Estimated by a model fitted to DFT

* β-Si3N4 (P63/m), V_N defect paired with Hf on the Si sublattice at nearest-neighbour distance: ML-predicted HSE06 (remark: shallow levels aren't counted) (-1/-2) level measured from the valence band maximum 4.34 eV